# A fitted model's guesses for materials that may not exist

the nickel indium sulfide (0001) surface (R3̄m) was studied in ML-r²SCAN+rVV10, where its ionization energy equals 5.25 eV.
the As1 B1 Ge14 Ni16 (001) surface (Pm) was studied in ML-DFT-r2SCAN, where its surface energy equals 1.39 J/m².
Within ML-r²SCAN+rVV10, the Ge4 O15 S6 Sr9 Ti2 (112̄0) surface (R3) is found to have an ionization energy of 4.27 eV.
Within ML-r²SCAN, quasi-harmonic to first order, Al3Ni7 (C2/m) is found to have a mean linear thermal expansion at 300 K by r2SCAN of 10.6 10⁻⁶/K.